crystal, space group, system, method, remark, result
Zr2Sc3In5Cu3Bi2, P-6m2, -, ML-DFT-r2SCAN, -, resistivity ρ at 300 K 52 uOhm cm
SrLaMgTaO6, P21, (10-1) surface, ML-DFT-r2SCAN, -, specific surface energy 1.45 J m-2
C15H9N(100) slab, Fdd2, -, ML-r2SCAN+rVV10, -, E_vac − E_VBM 5.00 eV
SrAl4O8, R-3m, -, ML-PBEsol+U, -, ion-clamped dielectric constant 3.09
In2Se2S, I41md, "S and Se on each other's sites, charge: 0", ML-r2SCAN+rVV10, -, swap energy ΔE_swap for two nearby atoms 0.03 eV
RhSnS, P2_1/c, Rh vacancy defect (Vac(Rh)), ML-r2SCAN with HSE06 band edges, further charges may be stable, (0/+1) donor level above the valence band 0.20 eV
Hf4MnBi2, I4/mcm, -, ML-DFT-r2SCAN, -, predicted bandgap 0.00 eV
Zr2Sc3Nb6Ni, Fd-3m, "Nb diffusing interstitially, path: the easiest", ML-r2SCAN on a learned potential's paths, -, diffusion energy barrier 0.43 eV
Ba2CaTeO6, R-3, -, ML-DFT-r2SCAN, without LO-TO splitting, top zone-centre optical mode 748 cm-1
K4Rb4Ag8Po7Te, P-1, -, ML-DFT-r2SCAN, -, high-frequency dielectric constant ε∞ (r2SCAN) 7.44
SrVO3/α-Ga2O3 (0001) interface, -, -, ML-DFT-r2SCAN, -, γ_int 0.04 J m-2
cubic BaF2 (111)/orthorhombic Ba2In2O5 (100), -, -, ML-r2SCAN+rVV10 with HSE06 band edges, -, valence band discontinuity ΔEv (positive if higher in BaF2) -4.26 eV
V2B3/AlP (001) interface, -, -, ML-r2SCAN with HSE06 band edges, this method failed a lab check, electron injection barrier 0.70 eV
Ca3In9Ga3Si4Pd2, P6_3/mmc, -, ML-DFT-r2SCAN, -, predicted bandgap 0.00 eV
K3YBi2Te6, C2/m, -, ML-r2SCAN+rVV10, -, CBM effective mass 0.46 m0
Sr5Ga3(0001) slab, P6_3/mcm, -, ML-r2SCAN+rVV10, -, E_vac − EF 2.57 eV
amorphous SiO2/HfO2 interface modified by a layer of scandium oxide, -, -, ML-DFT-r2SCAN, a learned potential made the glass; this method failed a lab check; the HfO2 is largely crystalline, threshold voltage shift -0.118 V
melt-quenched amorphous Si0.88Mg0.12O1.231N0.433, -, -, an ML model of a learned potential, -, mass density ρm 2.54 g/cm3
Sr2N, R-3m, -, ML-vdW-DF3-opt2, -, formation energy from the elements -0.65 eV atom⁻¹
Mo2N on GaN(0001), -, -, ML-r2SCAN with HSE06 band edges, this method failed a lab check, electron injection barrier 1.02 eV
RbLiY2O4(041) slab, Cmcm, from the bulk band edges, ML-DFT-r2SCAN, -, E_vac − E_VBM 4.54 eV
amorphous Sn51Mg28Nb16Ta5 oxide, -, -, ML-r2SCAN+rVV10, a learned potential made the glass, formation energy relative to the pure elements -2.31 eV atom⁻¹
Ag2Te3I2(0001) slab, R-3m, -, ML-r2SCAN+rVV10, -, E_vac − E_VBM 5.81 eV
a-Ti50Hf16Nb29Al5, -, -, ML-DFT-r2SCAN, a learned potential made the glass, material density 7.32 g/cm3
HfRhIrZn, I-4m2, -, ML-DFT-r2SCAN, -, predicted bandgap 0.00 eV
Co3Al9Si, P6_3/mmc, -, ML-DFT-r2SCAN, without LO-TO splitting, top zone-centre optical mode 461 cm-1
"interface of GaP0.375As0.625 with AlSb0.25As0.75, (001) orientation, at the in-plane lattice constant of GaSb", -, -, ML-HSE06 with spin–orbit coupling, this method failed a lab check, valence band discontinuity ΔEv (positive if higher in GaAs0.625P0.375) 0.32 eV
melt-quenched amorphous 31.6Ga2O3-43.4TiO2-25ZrO2 (mol%), -, -, ML-r2SCAN with HSE06's shift, a learned potential made the glass; this method failed a lab check, predicted optical band gap Eg from the Tauc plot 4.35 eV
MnRhBi(001) slab, P4/nmm, -, ML-DFT-r2SCAN, -, specific surface energy 0.27 J m-2
ZnGaON, Pca2_1, interstitial H (H(i)), ML-r2SCAN with HSE06 band edges, further charges may be stable, (0/+1) donor level above the valence band 2.68 eV
Sb in Mo at 550 K, -, -, ML-DFT-r2SCAN, -, free energy of solute segregation to grain boundaries -1.15 eV
amorphous SiO2/HfO2 gate stack with 75% Ac–25% Gd oxide dipole layer, -, -, ML-DFT-r2SCAN, a learned potential made the glass; this method failed a lab check; the HfO2 is largely crystalline, threshold voltage shift -0.579 V